Formula; Symmetry; Case; Theory; Remark; (+/0) CTL above the VBM [eV]
monoclinic CaGeSiO5; No. 15; Cr atom occupying a Ge lattice site (Cr_Ge); ML-DFT-HSE06; further charges may be stable; 1.12
monoclinic NiCuSb3Se3O3; No. 15; Sb interstitial (Sb_i); ML-r2SCAN with HSE06 band edges; further charges may be stable; 0.89
tetragonal Au2CaO4; No. 88; H in an interstitial position (H_i); ML-DD-RSH-CAM; further charges may be stable; 2.87
rhombohedral MgGeTe2; No. 166; Ni atom occupying a Ge lattice site (Ni_Ge); ML-DFT-HSE06; further charges may be stable; 0.01